{"formula": "amorphous GeSeS (atomic ratio Ge:Se:S = 5:65:30)", "xc": "ML-r2SCAN+rVV10", "remark": "a learned potential made the glass", "gravimetric density [g/cm^3]": 3.56}
{"formula": "amorphous Hf₁₇.₉La₁₄.₇Si₃.₂O₆₄.₂", "xc": "ML-r2SCAN+rVV10", "remark": "a learned potential made the glass", "gravimetric density [g/cm^3]": 7.44}
{"formula": "amorphous Hf₂₆.₃Ta₈.₄Si₁.₈O₃₆.₂N₂₇.₃", "xc": "ML-r2SCAN+rVV10", "remark": "a learned potential made the glass", "gravimetric density [g/cm^3]": 9.55}
{"formula": "amorphous TaInSeS (atomic ratio Ta:In:Se:S = 39:8:40:13)", "xc": "ML-r2SCAN+rVV10", "remark": "a learned potential made the glass", "gravimetric density [g/cm^3]": 8.77}
{"formula": "amorphous GeSbTeS (atomic ratio Ge:Sb:Te:S = 23:7:24:46)", "xc": "ML-r2SCAN+rVV10", "remark": "a learned potential made the glass", "gravimetric density [g/cm^3]": 3.86}
{"formula": "amorphous Ge79Si21 oxide", "xc": "ML-r2SCAN+rVV10", "remark": "a learned potential made the glass", "gravimetric density [g/cm^3]": 3.33}
{"formula": "amorphous Zr38Mg38Ti24 oxide", "xc": "ML-r2SCAN+rVV10", "remark": "a learned potential made the glass", "gravimetric density [g/cm^3]": 4.36}
{"formula": "amorphous LaGeSe (atomic ratio La:Ge:Se = 11:10:79)", "xc": "ML-r2SCAN+rVV10", "remark": "a learned potential made the glass", "gravimetric density [g/cm^3]": 4.65}
{"formula": "amorphous TeO2–Bi2O3–La2O3–WO3 (49.3 mol% TeO2, 19.2 mol% Bi2O3, 17.8 mol% La2O3, 13.7 mol% WO3)", "xc": "ML-r2SCAN+rVV10", "remark": "a learned potential made the glass", "gravimetric density [g/cm^3]": 6.53}
{"formula": "amorphous La₄₃.₅Zn₄.₈O₁₅N₃₆.₇", "xc": "ML-r2SCAN+rVV10", "remark": "a learned potential made the glass", "gravimetric density [g/cm^3]": 6.10}
{"formula": "amorphous Ga14S82Si4", "xc": "ML-r2SCAN+rVV10", "remark": "a learned potential made the glass", "gravimetric density [g/cm^3]": 2.39}
{"formula": "amorphous Ta₂₄.₆Sr₆.₉O₆₈.₅", "xc": "ML-r2SCAN+rVV10", "remark": "a learned potential made the glass", "gravimetric density [g/cm^3]": 7.12}